{"compound": "Sr3B4O", "space_group": "R-3m", "method": "ML-r2SCAN meta-GGA", "electrical resistivity at 300 K [μΩ cm]": 52}
{"compound": "Ni16Ta3HoB2", "space_group": "P-3", "method": "ML-r2SCAN meta-GGA", "electrical resistivity at 300 K [μΩ cm]": 42.4}
{"compound": "Al2MnTi6", "space_group": "P-62m", "method": "ML-r2SCAN meta-GGA", "electrical resistivity at 300 K [μΩ cm]": 90}
{"compound": "Co2Sc", "space_group": "P63/mmc", "method": "ML-r2SCAN meta-GGA", "electrical resistivity at 300 K [μΩ cm]": 42.4}
{"compound": "Y5Sc15Ir4Au36", "space_group": "I-42m", "method": "ML-r2SCAN meta-GGA", "electrical resistivity at 300 K [μΩ cm]": 37.2}
{"compound": "Zr3Si2BiAs2", "space_group": "R-3m", "method": "ML-r2SCAN meta-GGA", "electrical resistivity at 300 K [μΩ cm]": 28.7}
{"compound": "FePd2", "space_group": "Pnma", "method": "ML-r2SCAN meta-GGA", "electrical resistivity at 300 K [μΩ cm]": 6.9}
{"compound": "LaNiPd11", "space_group": "C2/m", "method": "ML-r2SCAN meta-GGA", "electrical resistivity at 300 K [μΩ cm]": 32.5}
{"compound": "V2TaRu", "space_group": "Fm-3m", "method": "ML-r2SCAN meta-GGA", "electrical resistivity at 300 K [μΩ cm]": 9.3}
{"compound": "MnSe5", "space_group": "Pm-3n", "method": "ML-DFT (PBEsol)", "electrical resistivity at 300 K [μΩ cm]": 79}
{"compound": "NbTaZr", "space_group": "Imma", "method": "ML-DFT (PBEsol)", "electrical resistivity at 300 K [μΩ cm]": 82}
{"compound": "InAu2La2", "space_group": "P4/mbm", "method": "ML-PBEsol with spin–orbit coupling", "electrical resistivity at 300 K [μΩ cm]": 72}
{"compound": "HfSb", "space_group": "P213", "method": "ML-r2SCAN meta-GGA", "electrical resistivity at 300 K [μΩ cm]": 19.1}
{"compound": "Zn2Np3C", "space_group": "Cmmm", "method": "ML-r2SCAN meta-GGA", "electrical resistivity at 300 K [μΩ cm]": 110}
{"compound": "Rh4Pt2Nb3", "space_group": "Fmmm", "method": "ML-r2SCAN meta-GGA", "electrical resistivity at 300 K [μΩ cm]": 39.7}
{"compound": "In6Al2Y15Si4Sb5", "space_group": "Pbam", "method": "ML-PBEsol with spin–orbit coupling", "electrical resistivity at 300 K [μΩ cm]": 81}
{"compound": "In4SrLi", "space_group": "Immm", "method": "ML-r2SCAN meta-GGA", "electrical resistivity at 300 K [μΩ cm]": 27.3}
{"compound": "BiPtS", "space_group": "P213", "method": "ML-r2SCAN meta-GGA", "electrical resistivity at 300 K [μΩ cm]": 67}
{"compound": "PtDyTe", "space_group": "P-62m", "method": "ML-r2SCAN meta-GGA", "electrical resistivity at 300 K [μΩ cm]": 102}
{"compound": "Zn4TiZrN4", "space_group": "Immm", "method": "ML-DFT (PBEsol)", "electrical resistivity at 300 K [μΩ cm]": 28.3}
{"compound": "NiTl3", "space_group": "P42/mnm", "method": "ML-DFT (PBEsol)", "electrical resistivity at 300 K [μΩ cm]": 48}
{"compound": "Sc2YGe2S", "space_group": "Immm", "method": "ML-r2SCAN meta-GGA", "electrical resistivity at 300 K [μΩ cm]": 36.9}
{"compound": "Pt2HfCa", "space_group": "P4/mmm", "method": "ML-PBEsol with spin–orbit coupling", "electrical resistivity at 300 K [μΩ cm]": 15.7}
{"compound": "Y4PdGa3", "space_group": "Pmm2", "method": "ML-r2SCAN meta-GGA", "electrical resistivity at 300 K [μΩ cm]": 78}
{"compound": "Sn2Pd9Nb", "space_group": "P-62m", "method": "ML-r2SCAN meta-GGA", "electrical resistivity at 300 K [μΩ cm]": 34.3}
{"compound": "W2Co3Fe3", "space_group": "P2/m", "method": "ML-r2SCAN meta-GGA", "electrical resistivity at 300 K [μΩ cm]": 35.6}
{"compound": "HfDy2Y", "space_group": "Fm-3m", "method": "ML-r2SCAN meta-GGA", "electrical resistivity at 300 K [μΩ cm]": 98}
{"compound": "NaNi5Ge3", "space_group": "Cmcm", "method": "ML-DFT (PBEsol)", "electrical resistivity at 300 K [μΩ cm]": 33.1}
{"compound": "HgSe", "space_group": "P63/m", "method": "ML-r2SCAN meta-GGA", "electrical resistivity at 300 K [μΩ cm]": 81}
{"compound": "Sc2Co2Ge3", "space_group": "P-62m", "method": "ML-r2SCAN meta-GGA", "electrical resistivity at 300 K [μΩ cm]": 42.2}
{"compound": "TiTaHg4", "space_group": "Immm", "method": "ML-DFT (PBEsol)", "electrical resistivity at 300 K [μΩ cm]": 59}
{"compound": "GeRh6W", "space_group": "P-31m", "method": "ML-r2SCAN meta-GGA", "electrical resistivity at 300 K [μΩ cm]": 26.8}